Estimates, from a fitted model

# ML-estimated band gap [electron-volts]; ML-estimated formation enthalpy [eV per atom]; ML-estimated Debye temperature [kelvin]
CoC2(ON)2 3.86 -0.49 350
Rb3Hf2P5Se18 1.91 -0.72 153
GaSe0.15Te0.85 1.54 -0.57 188
Sn0.27Ge0.73Se (Pnma) 1.04 -0.33 206
Sr3Si(SbSe4)2 1.35 -1.2 198
NdBiS3 1.04 -1.3 242
Mg2TeS 3.62 -1.4 251
CuPHgS4 2.08 -0.35 231
Pb0.37Sn2.63O4 2.28 -1.6 272
SnTe1.45Se0.55 0.52 -0.26 157
AlAs0.08P0.92 2.36 -0.80 516
Nd3CsSiSe7 2.24 -1.7 202
Ga2HgSe3.2Te0.8 1.69 -0.56 198
Zn4.41GaSn0.59O7 3.05 -1.9 437
SnGeSe3 1.55 -0.38 179
Sm2.85Gd0.15BS3O3 (#2) 2.52 -2.9 328
Ba4Sb3Se8Cl 1.48 -1.4 185
NdTiAsO2 0.52 -2.7 344
InGaAg0.2Cu0.8S3.5 1.96 -0.72 276
HgCl0.9O0.1 2.82 -0.66 115
Sn3Ir2S3 (#148) 0.72 -0.59 290
HgICl 3.11 -0.53 100
Ba6Al1.25La0.75SnS11 2.77 -2.0 236
Sn0.4Al0.6O2 4.90 -2.6 663